Neural-network predictions for real and hypothetical materials.

Task: estimate the ML-DFT-r2SCAN result for a (011)-oriented surface of Sc4Ga5Cu7Ni (space group Pm).
Answer: surface energy 1.53 J/m²

Q: What does ML-r2SCAN+rVV10 with HSE06 band edges give for SnO2-terminated BaSnO3(001) (cubic perovskite type) covered by Re(0001)?
A: The electron barrier is -0.27 eV.

Q: What does an ML model of a dielectric-dependent hybrid+SOC give for the junction between La0.5Y0.5LuO3 and LaAl0.5Sc0.5O3 (substrate: La0.5Y0.5ScO3(001)) (remark: this method failed a lab check)?
A: The electron barrier from the first layer into the second is -0.65 eV.

Q: What does ML-r2SCAN with HSE06 band edges give for S vacancy in Sr6CaMg14Zn4S3O34 (space group P-1) (in the growth that favours it most) (remark: further charges may be stable)?
A: The formation energy with Fermi level in mid gap is 5.29 eV.

Q: What does ML-DFT-HSE06 give for FeGeP2 (space group P63/mmc)?
A: The estimated band gap is 0.00 eV.

Task: estimate the ML-DFT-r2SCAN result for a (121)-oriented surface of CuPt4 (space group I4/m).
Answer: work function 5.56 eV

Task: estimate the ML-DD-RSH-CAM result for a native oxygen interstitial in dicalcium silicate (space group I4/mmm) (remark: further charges may be stable).
Answer: transition level above valence band (0/-1) 4.18 eV

Q: What does ML-DFT-r2SCAN give for Y6RhS5 (space group Pm-3)?
A: The bulk modulus is 84 GPa.

Q: What does ML-DFT-r2SCAN give for amorphous HfO2 with a TaHf overlayer (remark: a learned potential made the glass)?
A: The unrelaxed work of separation is 3.72 J/m².

Q: What does ML-r2SCAN+rVV10 give for amorphous Hf-Ti-O-N (cation ratio Hf:Ti = 59:41, N/(N+O) = 0.17) (remark: a learned potential made the glass)?
A: The formation energy is -3.22 eV/atom.

Q: What does an ML model of a learned potential give for amorphous Si85Sc15 oxide?
A: The density is 2.33 g/cm³.

Q: What does ML-DFT-r2SCAN give for Lu3Sb2Te (space group Cmcm)?
A: The shear modulus is 42.0 GPa.

Task: estimate the ML-r2SCAN+rVV10 with HSE06 band edges result for ML ZrSe2 on a Sb(01-12) electrode (remark: this method failed a lab check).
Answer: electron barrier 0.23 eV

Q: What does ML-HSE06+SOC give for the junction between AlAsSb (Sb content 37.5%) and Al0.375Ga0.625As0.8125P0.1875 (substrate: GaAs(001)) (remark: this method failed a lab check)?
A: The electron barrier from the first layer into the second is 0.28 eV.

Task: estimate the ML-DD-RSH-CAM result for the nitrogen vacancy in SrMoON2 (space group P1) (remark: further charges may be stable).
Answer: transition level above valence band (+1/0) 1.37 eV

Task: estimate the ML-r2SCAN+rVV10 with HSE06 band edges result for BaO-terminated BaZrO3(001) (cubic perovskite type) covered by Pd(001).
Answer: electron barrier 2.26 eV

Task: estimate the ML-DFT-r2SCAN result for MnSn2Pt6Se18 (space group C2/m).
Answer: shear modulus 20.2 GPa

Q: What does ML-DFT-r2SCAN give for a (001)-oriented surface of CrVN (space group P4/nmm)?
A: The surface energy is 1.44 J/m².

Q: What does ML-HSE06+SOC give for the junction between SiGe (Ge content 93.75%) and SiGe (Ge content 21.875%) (substrate: Si0.28125Ge0.71875(001)) (remark: this method failed a lab check)?
A: The hole barrier from the first layer into the second is 0.51 eV.

Task: estimate the ML-r2SCAN+rVV10 result for C11H16Cl2SnN4 (space group R3).
Answer: energy of formation -0.16 eV per atom

Task: estimate the ML-DFT-r2SCAN result for Na2Th4Zr15S18 (space group P4/mmm).
Answer: estimated band gap 0.00 eV

Task: estimate the ML-DFT-HSE06 result for holmium replacing strontium in strontium gallium tantalate (space group I4/m) (remark: further charges may be stable; 4f levels left out).
Answer: transition level above valence band (+1/0) 4.89 eV

Q: What does ML-DFT-r2SCAN give for the (11-26) surface of Nb6Pd7 (space group R-3m)?
A: The work function is 4.25 eV.

Task: estimate the ML-r2SCAN+rVV10 result for bilayer WFeCl5 (remark: this method failed a lab check).
Answer: work of separation 0.214 J/m²